These calculated values have been blurred a little, so none is exact.

For Si migration by the vacancy mechanism in Ni (Fm-3m, fcc, on Ni's site, paired with a vacancy of Ni), approximate r²SCAN gives the E_bind of the vacancy-impurity complex (attractive if > 0) as about 0.14 eV.
Method: approximate r²SCAN; property: ε(3+/1+) − Ev; structure: a complex of zirconium replacing gallium and an oxygen vacancy defect in beta-gallium oxide (C2/m) (remark: Zr_Ga–v_O(+3) has rearranged away from the named sites); value: about 1.48 eV.
At the approximate r2SCAN (Ansatz, unrelaxed, spin orbit: False) level, the energy change on segregation from the bulk for a substitutional indium impurity at the amorphous-Ti₀.₅₀Si₀.₅₀-on-Si contact (sample 11, atomic plane 1, Si site 1, first shell of 3 Ti and 3 Si) is about -1.15 eV.
Here the electron injection barrier shift for substitutional Sb on Si site 3 (1 Ti, 3 Ge and 1 Si neighbors) in plane 2 of the amorphous Ti₀.₃₃(Si,Ge)0.67/Si₀.₅Ge₀.₅ interface (sample 4) is given by approximate HSE06 + SOC as about -0.2 eV.
In this work, the minimum segregation energy for Os in Pd at 500 K at the approximate r²SCAN level is -0.60 eV.
Modelling I-42d AgAlSe2(101) on F-43m InP(110) with approximate r2SCAN+rVV10 with HSE06 band edges, one finds that the VBO (film relative to the substrate) is -0.6 eV.
Turning to a complex of carbon replacing nitrogen and manganese replacing gallium in wurtzite gallium nitride (remark: the host may rearrange around C_N(+3)), the approximate HSE06 binding energy of the complex (Fermi level at the valence band maximum, positive = bound) amounts to 1.1 eV.
Our approximate HSE06 estimate of the dopant segregation energy (interface minus Si bulk) for Tl in place of Ge or Si at the interface of Si0.5Ge0.5 on Si(001) (1.69×10¹⁴ per cm²) (remark: the alloy is an ordered stand-in) is about -0.3 eV.
Checked the approximate r²SCAN work of separation W_sep without relaxation for amorphous ZrO₂ covered by V₃In (remark: a learned potential made the glass) and got 1.75 J/m2.
Approximate HSE06 binding energy of the complex (Fermi level at the conduction band minimum, positive = bound) for a complex of magnesium replacing gallium and silicon replacing gallium in monoclinic gallium oxide: about 0.63 eV.
The approximate HSE06 data give the migration barrier in the (0 0 1) plane for Hᵢ migration in hexagonal lanthanum oxide (P-3m1, q = -1) as about 0.6 eV.
Entry for the 2D heterostructure In2Se3-tet/TeO₂ (remark: this method failed a lab check: barrier for holes): approximate r2SCAN+rVV10 with HSE06 band edges VBO (bottom layer relative to the top layer) = about -1.52 eV.
Estimated E_bind of the vacancy-impurity complex (attractive if > 0) for the vanadium–vacancy pair moving on the platinum sublattice in fcc platinum (Fm-3m) (remark: In r2SCAN the guest polarises the host, so that the supercell has 14 Bohr magnetons at the lowest form, and 4 at the saddle) (approximate r²SCAN): about 0.1 eV.
With approximate HSE06, the binding energy of the complex (neutral pair from neutral constituents, positive = bound) for a complex of barium replacing hafnium and the lithium interstitial in monoclinic hafnium oxide (P2₁/c) (remark: the host may rearrange around Ba_Hf(0)) is about 3.96 eV.
Next is the Ga₀.₂₅Al₀.₇₅As/In₀.₁₈₇₅Ga₀.₈₁₂₅As₀.₅₆₂₅P₀.₄₃₇₅ heterojunction, pseudomorphic on GaAs(001), where approximate HSE06 + SOC puts the CBO (second layer relative to the first layer) at about -0.17 eV.
The short answer is that the approximate HSE06 ΔE_seg (Si₀.₅Ge₀.₅ bulk → interface) for the Si₀.₅Ge₀.₅/Si(111) heterojunction with S on an interfacial Ge or Si site (1.95×10¹⁴/cm²) (remark: the alloy is an ordered stand-in) is about -0.09 eV.
Entry for the P dopant occupying Si site 1 in layer 4 of an amorphous Ti₀.₆₂(Si,Ge)0.38 contact to Si₀.₅Ge₀.₅ (2 Ge and 2 Si nearest neighbors, sample 1): approximate r2SCAN (VASP, unrelaxed, k points: 4) electron injection barrier shift = about -0.66 eV.
Turning to Ba₅Sb₄(001) covered by MgB₄(101), the approximate r2SCAN+rVV10 with HSE06 band edges CBO (film relative to the substrate) amounts to about -0.03 eV.
